Please note that all values here are machine-learned estimates of the indicated method's results, not actual calculations or measurements. Some random noise has been added.

Here the pair binding energy (neutral charge states, negative if unbound) for the N interstitial immediately neighbouring Al at an interstitial site in Cu2O is given by surrogate HSE06 as 4.2 eV.
In the surrogate HSE06 description of the nearest-neighbour pair of the Au_Al substitutional defect and Se substituting for N in AlN, the association energy (energy released on pairing, with all species neutral) is about 4.5 eV.
Method: surrogate HSE06; property: binding energy; structure: interstitial C and an interstitial Na atom side by side in polar orthorhombic HfO2 (remark: all defects neutral); value: about 3.3 eV.
With the surrogate HSE06 functional, the binding energy (cost of moving the two defects far apart, all species neutral) for substitutional Hf on the Sn site next to Pt substituting for Sn in rutile SnO2 works out to about 0.34 eV.
For a system consisting of one Mn atom in place of a host Mo atom in the first coordination shell of Ni on the Mo sublattice in bulk 2H-MoS2, the surrogate HSE06 pair dissociation energy (energy needed to split the neutral pair into isolated neutral defects) is about 1.0 eV.
Going by surrogate HSE06, the defect-pair binding energy for the nearest-neighbour pair of a vacant Mo site and In occupying one Mo site in monolayer MoSe2 (remark: all defects neutral) should be about 1.1 eV.
